Crystal	Space group	System	Functional	Remark	Result
ZrO2(001) (baddeleyite structure) covered by Sb(0001)	-	-	ML-r²SCAN+rVV10	this method failed a lab check	work of separation 0.4 J/m²
HfMg2S4	Cmmm, #65	T = 300 K	ML-r²SCAN+rVV10	-	isotopically pure lattice thermal conductivity 5 W/(m K)
Ca3CsSiAs	P-42_1m, #113	Cu dopant on an As site, under the most favorable growth conditions for the defect	ML-r²SCAN with HSE06 band edges	further charges may be stable	formation energy with Fermi level in mid gap 1.8 eV
Al3GaP4	P-43m, #215	(100) surface plane	ML-r²SCAN	-	adsorption energy of O by r2SCAN -0.4 eV
Si0.7Zn0.3O1.24N0.31–4H-SiC interface	-	-	ML-r²SCAN with hybrid band edges	a learned potential made the glass; this method failed a lab check	electron barrier 1.3 eV
Au5BO4	C2, #5	-	ML-r²SCAN	-	estimated band gap 0.0 eV
AlGaP (56.25% Al)/Al0.1875Ga0.8125As0.75P0.25 interface, (001) orientation, at the in-plane lattice constant of AlP	-	-	ML-HSE06+SOC	this method failed a lab check	electron barrier from the first layer into the second 0.3 eV
CaIrS3	Pnma, #62	(100) surface plane, from the bulk band edges	ML-HSE	-	ionization energy 5.7 eV
hexagonal NbSi2(0001)/NaCl-type TmN(100) Schottky contact	-	-	ML-r²SCAN+rVV10 with HSE06 band edges	this method failed a lab check; 4f levels left out	electron barrier -0.1 eV
SnAl2MgN4	Pmn2_1, #31	temperature: 300	ML-r²SCAN	-	mean lattice thermal conductivity with one isotope of each element at 300 K by the Boltzmann equation in r2SCAN 66 W/(m K)
ZnMg2O3	P-3m1, #164	Li dopant on a Mg site, under the most favorable growth conditions for the defect	ML-r²SCAN with HSE06 band edges	further charges may be stable	formation energy with Fermi level in mid gap -0.4 eV
AgCu3Hf2	P4mm, #99	-	ML-r²SCAN	-	shear modulus 51 GPa
amorphous germanium-tellurium-selenium (4 at.% Ge, 25 at.% Te and 71 at.% Se)	-	-	ML-r²SCAN with HSE06's shift	a learned potential made the glass; this method failed a lab check	estimated Tauc gap 1.0 eV
Bi2TiTa4CaO16	Aea2, #41	-	ML-r²SCAN+rVV10	-	formation energy -2.9 eV per atom
europium(II) orthosilicate (Eu2SiO4)	Pnma, #62	neutral missing O atom, O-rich conditions	ML-r²SCAN+U	-	formation energy 6.4 eV
CeLaN2I	P1, #1	-	ML-r²SCAN+rVV10	-	electron effective mass 21 electron masses